Rough figures, taken from calculations and perturbed at random

[approximate HSE06] monoclinic HfO2, strontium atom occupying a hafnium site next to an extra, interstitial copper atom: +2/+1 level relative to the VBM = 0.94 eV
[approximate HSE06] α-quartz SiO2, N at a site normally held by O paired with Ga on the Si sublattice at nearest-neighbour distance (remark: the host may rearrange around Ga_Si–N_O(+3); Ga_Si–N_O(+3) may not be converged): transition level for +3/+1 relative to the VBM = 0.85 eV
[approximate HSE06] zinc-blende AlAs (F-43m), C_As-V_As complex: thermodynamic charge transition level (0/-2) from the valence band = 1.24 eV
[approximate HSE06] alpha-Al2O3 (R-3c), complex of a Ga atom occupying an Al site and a Zr atom occupying an Al site: +1/-1 charge-state transition energy above the VBM = 5.67 eV
[approximate HSE06] 4H-SiC, B on C's site next to Cl on C's site: position of the +1/0 level above the VBM = 2.48 eV
[approximate HSE06] zinc-blende GaAs (F-43m), nearest-neighbor pair of a Si_As substitution and an O atom occupying an As site (remark: the host may rearrange around O_As–Si_As(-2)): location of ε(0/-2) above the valence band edge = 1.47 eV
[approximate HSE06] wurtzite GaN, Zn occupying one Ga site adjacent to a vacant Ga site (remark: Zn_Ga–v_Ga can rearrange into a lower defect): transition level above valence band (-1/-2) = 1.31 eV
[approximate HSE06] monoclinic ZrO2, Mg substituting for Zr next to Si substituting for Zr (remark: some electrons of Mg_Zr–Si_Zr(-3) may be the host's own): position of the -2/-3 level above the VBM = 4.55 eV